Provenance: each value below was estimated by a machine-learned model emulating the named method, and none was calculated or measured. Some random noise has been added.

ML-r2SCAN+rVV10 work of separation (relaxed, with the impurity staying on whichever surface gives the lower energy) for an interface holding O at 0.60 monolayer coverage between Co(0001) and rock salt-structured TaN(110) (remark: this method has passed no lab check, and failed one on pairs that react): 1.2 J/m².
Going by ML-r2SCAN+rVV10, the relaxed separation work for the NiAl(110)/Sc2O3(110) boundary decorated with F at 2/3 monolayer coverage (remark: this method failed a lab check: a work of adhesion's change between two substrates) should be about 1.7 J/m².
Modelling the Pt(001)/tetragonal zirconia-structured HfO2(101) stack with C at 0.60 monolayer coverage between the layers (remark: this method failed a lab check: a work of adhesion's change between two substrates) with ML-r2SCAN+rVV10, one finds that the work of separation (relaxed, with the impurity staying on whichever surface gives the lower energy) is 1.6 J/m².
With the ML-r2SCAN functional, the relaxed separation work (lower of the values for leaving the impurity on the film or on the substrate) for the Ru(0001)/B-terminated ZrB2(0001) boundary decorated with 2.6 atoms/nm² of B (remark: not checked against measurements) works out to 3.51 J/m².
Density functional theory with ML-r2SCAN puts the interfacial work of separation (both surfaces relaxed, impurity retained by the one that binds it more strongly) for Rh(111) on MoN(10-11) with C at a dose of 2.3e14 cm^-2 between them (remark: not checked against measurements) at 2.8 J/m².
We consider Y2O3(110) covered first with N at a dose of 3.8e14 cm^-2 and then with V(110) (remark: not checked against measurements), for which the ML-r2SCAN relaxed work of adhesion is 1.50 J/m².
For the relaxed separation work (lower of the values for leaving the impurity on the film or on the substrate) of the Ir(001)/Li2CO3(001) interface after the addition of 9.7 atoms/nm² of C (remark: not checked against measurements), ML-r2SCAN yields about 0.0 J/m².
The impurity-modified work of separation for an interface holding 2.29 ML of F between Bi(0001) and CoSi2(110) (remark: this method has passed no lab check, and failed one on pairs that react), according to ML-r2SCAN+rVV10, is 0.48 J/m².
Entry for an overlayer of Sn(100) on HfGeO4(001) with 1.3e15 O atoms per square centimetre at the buried interface (remark: not checked against measurements): ML-r2SCAN work of separation (relaxed, with the impurity staying on whichever surface gives the lower energy) = about 0.6 J/m².
ML-r2SCAN+rVV10 puts the film-substrate work of separation (including relaxation, with the impurity remaining on the surface where it is more stable) for a film of Cr(110) on KCl(110) with an amount of Cl equivalent to 0.61 ML at the interface (remark: this method failed a lab check: a work of adhesion's change between two substrates) at 0.3 J/m².
